Estimates from a network trained on simulations for materials that may not exist (not first-principles results).

With ML-r2SCAN with HSE06 band edges, we obtain for a substitutional carbon impurity at the oxygen site in Sr3Mg2ZnO6 (Pc) (remark: further charges may be stable) a (0/+) thermodynamic transition level above the valence band edge of 2.41 eV.